Estimates, from a fitted model

For each compound: ML-estimated highest phonon frequency [cm-1]; ML-estimated shear modulus [GPa]; ML-estimated thermal expansion coefficient [10⁻⁶/K]; ML-estimated volume per atom [Å³]; ML-estimated formation enthalpy [eV/atom]
triclinic SrIr3 (P-1, triclinic) is 227 60 9.1 18.23 -0.22
Ba3MgO8Si2 is 957 53 13.0 14.12 -3.36
Li3CoSb2F16 is 674 19.6 26.1 12.32 -2.58
V2CdSe4 is 302 25.2 8.8 21.8 -0.80
Pr5C3O9 is 1355 38.6 11.0 14.85 -2.90
Sr2Fe0.2Ni0.8Te0.91O6 is 753 54 10.9 12.36 -2.29
Co6Mg23C is 398 32.8 17.6 18.83 -0.04
orthorhombic Na3AlN2 (Ibam, orthorhombic) is 671 35.9 20.4 13.75 -0.61
LiBeGaSbP is 549 37.7 11.2 18.78 -0.38
MnTi(CoO3)2 (R-3) is 690 76 10.3 10.00 -2.11
orthorhombic RbHSeO3 (P2_12_12_1, orthorhombic) is 1625 10.9 37.3 16.13 -1.32
Bi2O2F3 is 593 30.6 18.6 14.25 -1.87
cubic Mn0.29Zn0.71Co2O4 (Fd-3m, cubic) is 683 75 8.7 9.69 -1.54
Cs2NaZn(CN)6 is 2042 6.0 23.4 22.0 -0.15
BiCl (bismuth monochloride) is 180 7.6 30.1 30.7 -0.64
SrHf4Cu3O12 is 759 100 7.5 11.42 -2.89
LiReB2O7 is 1418 26.6 22.3 11.73 -2.14
KFeC2 is 1544 21.9 17.7 18.39 0.13
FeSb1.2As0.8 is 313 85 11.9 18.15 -0.15
Sr(HO)2 is 3942 19.6 14.1 11.96 -2.01
ordered CuTe0.5S1.5 is 366 22.5 12.6 19.85 -0.19
cubic Cs2Zr0.97Hf0.03Br6 (Fm-3m, cubic) is 231 7.0 36.8 35.7 -1.96
VZn2HO5 is 2125 33.8 9.3 11.29 -1.91
LiCl3(MnO3)2 is 909 16.6 22.4 15.51 -1.35
Gd2FeS4 is 367 32.5 10.7 21.6 -1.80
Na4BeAs2 is 677 12.7 27.2 25.1 -0.49
Ca2TeNiO6 is 743 68 11.2 11.52 -2.27
HoNi0.21Cd0.79O3 is 648 57 9.3 12.99 -2.60
ClS2 is 524 5.2 36.6 26.8 -0.17
triclinic Ag2NiH6C4N4Se3 (P-1, triclinic) is 2962 8.6 20.7 14.66 0.06
Fe0.97B2Rh0.03 is 850 106 9.9 7.78 -0.19
NaAg3(IrO3)2 is 668 30.1 9.4 13.10 -0.74